Estimates for ideal, clean interfaces

| Crystal | Functional | Work of separation [J/m²] |
|---|---|---|
| Pa(110) (I4/mmm) with a Be(10-10) (P63/mmc) overlayer | ML-estimated r2SCAN+rVV10 | 3.4 |
| P4/mmm Sr2Nb5O9(001) on I4/mmm Pt2Si(112) | ML-estimated r2SCAN+rVV10 | 1.76 |
| LaMg2(110) (Fd-3m) with a MgAu(100) (Pm-3m) overlayer | ML-estimated r2SCAN+rVV10 | 2.54 |
| TaN(10-10) (P-62m) with an Y3Ge4(001) (Cmcm) overlayer | ML-estimated r2SCAN+rVV10 | 3.98 |